Surrogate-model predictions for materials that may not exist (not first-principles results)

MgV2CN2 in P63/mmc, neutral N vacancy, N-rich | ML-r2SCAN meta-GGA | defect formation energy: 2.0 eV
bilayer of Y2Se3 | ML-r2SCAN+rVV10 (remark: this method failed a lab check) | interfacial work of separation: 0.27 J/m2
(3-1-21)-oriented Lu3GaB2S8 surface in R-3 | ML-r2SCAN meta-GGA | surface formation energy: 0.4 J/m2
Ra2CdWO6 in P4mm | ML-r2SCAN meta-GGA (remark: without LO-TO splitting) | highest optical phonon frequency at Γ: 809 1/cm
cubic Nb3Pt(100)/orthorhombic InS(100) interface | ML-r2SCAN+rVV10 (remark: this method failed a lab check) | separation work: 2.6 J/m2
CuMg6CdO8 in P4/mmm | ML-r2SCAN+U | bulk elastic modulus: 164 GPa
BaNd2CoO5 in Immm | ML-r2SCAN+U and HSE06 | low-frequency dielectric constant: 27
film of ZrTe3 on Si(110) | ML-r2SCAN meta-GGA | specific interfacial energy: 0.7 J/m2
Ta2O5–Bi2O3–ZrO2 glass (67.9 mol% Ta2O5, 10.7 mol% Bi2O3, 21.4 mol% ZrO2) | ML-r2SCAN meta-GGA (remark: a learned potential made the glass) | static dielectric constant: 21
sinoite (disilicon dinitride oxide), point defect P_{Si} | an ML model of the study of a defect (r2SCAN, against HSE06's band edges) (remark: further charges may be stable) | defect formation energy E_f (EF at midgap, most favorable chemical potentials): 1.4 eV
(013)-oriented Au5AgB surface in Cmcm | ML-r2SCAN meta-GGA | surface formation energy: 0.8 J/m2
Cd(0001) on MoC(10−11) (tungsten carbide structure) | ML-r2SCAN+rVV10 (remark: this method failed a lab check) | ideal work of separation (W_sep): 1.9 J/m2
cubic Fe4N(110)/orthorhombic HfSi(210) interface, coincidence cell 3 | ML-r2SCAN+rVV10 (remark: this method failed a lab check) | separation work: 3.5 J/m2
Cu3Nb6O11 in P-3m1, copper vacancy hopping, ion charge: 2, path: the easiest | ML-HSE06 on a learned potential's paths | Em: 0.6 eV
Ba2LaSbO6 in Pn-3 | ML-r2SCAN meta-GGA | predicted electronic band gap: 4.7 eV
YSbO4 in Pnna, interstitial O, in the growth that favours it most | ML-r2SCAN with HSE06 band edges (remark: further charges may be stable) | midgap formation energy: 2.8 eV